Machine-learning estimates, not calculations

A single B atom replacing Hf as a nearest neighbour of substitutional Sn on the Hf site in monoclinic HfO2 was studied in ML-predicted HSE06, where its binding energy (Fermi level at the conduction band's bottom) equals -0.15 eV.